These calculated values have been blurred a little, so none is exact

| Formula | Symmetry | System | Theory | Migration enthalpy (in all three dimensions) [eV] |
|---|---|---|---|---|
| ZnTe | F-43m | P(Te) diffusing via V(Te) in the +1 charge state, zinc-blende | approximate HSE06 | 2.25 |